compound  symmetry  theory  elastic constant C44 [GPa]
ScMn2Ge  Fm-3m  ML-r²SCAN  71.1
Ag₆MnGe₂  P31m, No. 157  ML-r²SCAN  19.9
Ti₂PdCu₂  P4/nmm, No. 129  ML-r²SCAN  81.2
Ca2CuSb2  C2/m  ML-r²SCAN+rVV10  27.1
RuZr4ScSi4  P4/m  ML-r²SCAN  115.2
SrLaAl12Ag2  Imma  ML-r²SCAN  39.9
RbYTaBO₆  P2, No. 3  ML-r²SCAN  28.4
SrAlIn4  Pmma  ML-r²SCAN  16.7
CoZn2Al  Cmcm  ML-r²SCAN  67.0
Sr₆CaMgAl  I-4, No. 82  ML-r²SCAN  10.2
V3IrRu2  P4/mmm  ML-r²SCAN  113.5
LaAu₆Zn₂  P4/mmm, No. 123  ML-r²SCAN  31.4
sodium dichromate  C2/c, No. 15  ML-r²SCAN  14.4
Y₆Mg₂₃Te  I422, No. 97  ML-r²SCAN  32.0
TbMn₄Al₈  I4/mmm, No. 139  ML-r²SCAN  75.9
Ca₅Au₂  C2/c, No. 15  ML-r²SCAN  13.8
Zr₂NiC₄  Cmcm, No. 63  ML-r²SCAN  108.9
CaPdSn  P-62m, No. 189  ML-r²SCAN  38.8
Fe₅AlGe₄  P4/mmm, No. 123  ML-r²SCAN  54.2
SrRuSi₃  I4mm, No. 107  ML-r²SCAN  45.2
ordered Cd₀.₅Zn₀.₅HfSb₂  P6₃/mmc, No. 194  ML-r²SCAN+rVV10  21.5
ScZn  Pbam, No. 55  ML-r²SCAN  61.3
CaCu2S2  Pnma  ML-r²SCAN  36.0
RuMo₆Te₆  C2/m, No. 12  ML-r²SCAN+rVV10  24.4